Estimates for ideal, clean interfaces

1. γ-Sr2GeSe4(010) covered by β-Co(110): estimated r2SCAN+rVV10 (remark: this method failed a lab check: work of separation) work of separation 1.62 J/m²
2. hexagonal SrAs(10-10) covered by rhombohedral RbLuSe2(10-14): estimated r2SCAN+rVV10 work of separation 0.63 J/m²
3. hexagonal TlInS2(0001) covered by hexagonal Sc5Ge3(0001): estimated r2SCAN+rVV10 (remark: this method failed a lab check: work of separation) work of separation 1.53 J/m²
4. R-3 TiNb3O6(10-11) on F-43m AlP(110): estimated r2SCAN+rVV10 work of separation 1.29 J/m²
5. cubic Li2Se(110) covered by A15 Nb3Au(110): estimated r2SCAN+rVV10 (remark: this method failed a lab check: work of separation) work of separation 1.33 J/m²
6. orthorhombic ScAlO3(100) covered by hexagonal VB2(10-11): estimated r2SCAN+rVV10 (remark: this method failed a lab check: work of separation) work of separation 1.21 J/m²
7. polar orthorhombic ZrO2(100) covered by triclinic HfZrO4(001) [baddeleyite (001)]: estimated r2SCAN+rVV10 work of separation 3.48 J/m²
8. rhombohedral NaYS2(0001) covered by CuAu-type NbIr(100): estimated r2SCAN+rVV10 (remark: this method failed a lab check: work of separation) work of separation 0.96 J/m²
9. NaCl-type InTe(111) covered by face-centered cubic Rh(100): estimated r2SCAN+rVV10 work of separation 2.69 J/m²
10. Rh(111) on HfGeO4(001) (scheelite structure): estimated r2SCAN+rVV10 (remark: this method failed a lab check: a work of adhesion's change between two substrates) work of separation 1.28 J/m²
11. Ni(001)–Ta3N5(110) interface: estimated r2SCAN+rVV10 (remark: this method failed its lab check) work of separation 2.48 J/m²
12. Ibam SiS2(100) on I4/mmm KAgO(101): estimated r2SCAN+rVV10 work of separation 0.23 J/m²
13. rhombohedral Bi2Te2Se(0001) covered by inverse perovskite Ti3InN(111): estimated r2SCAN+rVV10 (remark: this method failed a lab check: work of separation) work of separation 1.57 J/m²
14. cubic Nb3Ge(111) covered by γ-Ni(100): estimated r2SCAN+rVV10 work of separation 3.82 J/m²
15. Sr(111)–SnO(001) interface: estimated r2SCAN+rVV10 (remark: this method failed a lab check: a work of adhesion's change between two substrates) work of separation 0.58 J/m²
16. Fm-3m Pd(111) on R-3c LaCuO3(01-12): estimated r2SCAN+rVV10 work of separation 2.45 J/m²
17. rhombohedral NaNO3(11-20) covered by rhombohedral PdCoO2(01-12): estimated r2SCAN+rVV10 (remark: this method failed a lab check: work of separation) work of separation 0.78 J/m²
18. hexagonal Sm(0001) covered by FeB-type TiB(001): estimated r2SCAN+rVV10 work of separation 3.23 J/m²
19. hexagonal Ti(0001) covered by monoclinic Ta2Te3(20-1): estimated r2SCAN+rVV10 work of separation 1.79 J/m²
20. trigonal La2O3(0001) covered by face-centered cubic Pt(100): estimated r2SCAN+rVV10 (remark: this method failed a lab check: work of separation) work of separation 1.55 J/m²
21. CuAu(101)–ZnF2(100) interface: estimated r2SCAN+rVV10 (remark: this method has passed no lab check, and failed one on pairs that react) work of separation 0.43 J/m²
22. hexagonal YSi2(10-10) covered by cubic ThN(100): estimated r2SCAN+rVV10 work of separation 1.9 J/m²
23. tetragonal Cu2ZnSiTe4(001) covered by stannite-type Cu2CdSnTe4(001): estimated r2SCAN+rVV10 work of separation 0.63 J/m²
24. monoclinic NbTe2(20-1) covered by monoclinic TaS3(10-1): estimated r2SCAN+rVV10 work of separation 0.28 J/m²
25. tetragonal Ba2CaWO6(001) covered by bcc Cs(100): estimated r2SCAN+rVV10 (remark: this method failed a lab check: work of separation) work of separation 0.73 J/m²
26. rhombohedral CdCN2(11-20) covered by cubic AlAs(110): estimated r2SCAN+rVV10 work of separation 1.42 J/m²
27. cubic Ir(111) covered by tetragonal Ta5Si3(110): estimated r2SCAN+rVV10 work of separation 5.35 J/m²
28. Cmcm ZrSi(001) on Fm-3m NaCl(100): estimated r2SCAN+rVV10 (remark: this method failed a lab check: work of separation) work of separation 0.46 J/m²
29. γ-Ni(100) covered by cubic PdCu3(111): estimated r2SCAN+rVV10 work of separation 3.81 J/m²
30. rhombohedral RbYS2(11-20) covered by tetragonal La2O2Te(101): estimated r2SCAN+rVV10 work of separation 0.84 J/m²
31. orthorhombic Hf3AlN(010) covered by cubic Sc3InN(110): estimated r2SCAN+rVV10 work of separation 2.59 J/m²
32. orthorhombic Sr2Nb2O7(010) covered by monoclinic Sr2Ru3O10(100): estimated r2SCAN+rVV10 (remark: this method failed a lab check: work of separation) work of separation 0.9 J/m²